Output of a DFT surrogate for materials that may not exist (not first-principles results):

We ran ML-r2SCAN+rVV10 with HSE06 band edges on SiSe2(100) [Ibam]/SrTiO3(110) [Pm-3m] and found that its valence offset (film less substrate) is 0.6 eV.

We ran ML-r2SCAN+rVV10 with HSE06 band edges on RbCl(110) [Fm-3m]/ZrS2(0001) [P-3m1] and found that its valence offset (film less substrate) is -0.3 eV.

We ran ML-r2SCAN+rVV10 with HSE06 band edges on BaTe(100) [Fm-3m]/Rb2O(111) [Fm-3m] and found that its valence offset (film less substrate) is -1.2 eV.

We ran ML-r2SCAN+rVV10 with HSE06 band edges on Na2O(110) [Fm-3m]/Si(100) [Fd-3m], lattice match 3 and found that its valence offset (film less substrate) is -3.0 eV.

When BaTiO3(010) [Amm2]/Ga2AsP(001) [P-4m2] [zincblende (100)] is calculated with ML-r2SCAN+rVV10 with HSE06 band edges, the valence offset (film less substrate) is -3.4 eV.

We ran ML-r2SCAN+rVV10 with HSE06 band edges on P-3m1 ZrS2(0001) on P4/nmm BiOCl(001) and found that its valence offset (film less substrate) is 1.4 eV.

We ran ML-r2SCAN+rVV10 with HSE06 band edges on BaSnO3(100) [Pm-3m]/CrN(100) [Fm-3m] and found that its valence offset (film less substrate) is -2.5 eV.

We ran ML-r2SCAN+rVV10 with HSE06 band edges on F-43m ZrCoBi(110) on P3221 SiO2(10-10) and found that its valence offset (film less substrate) is 3.9 eV.